Crystal & Symmetry & Method & Remark & net spin moment [Bohr magnetons per atom] \\
\hline
YIn₂Bi & P4/mmm & ML-r²SCAN & - & 0.000 \\
Ti₃Nb₂AlOs₃ & Imm2 & ML-r²SCAN & - & 0.000 \\
Ba₂Gd₂O₅ & Cmce & ML-PBE0 & - & 0.000 \\
V₃NbCr & C2/m & ML-r²SCAN & - & 0.001 \\
TaV₂Sn₂C₂ & P-3m1 & ML-GGA-PBEsol & - & 0.000 \\
Zr₃Al₇Ni₂₀GeB₆ & P-3m1 & ML-r²SCAN & - & 0.000 \\
defect pyrochlore TlNbO₃ & - & ML-r²SCAN & - & 0.000 \\
Sr₃Er₂O₅Cl₂ & I4/mmm & ML-r²SCAN & 4f moments left out & 0.000 \\